# A fitted model's guesses for possibly hypothetical materials (not first-principles results)

## Cu₃B₇O₁₃Cl [R3, No. 146]
ML-r²SCAN results
mh*: 8 m₀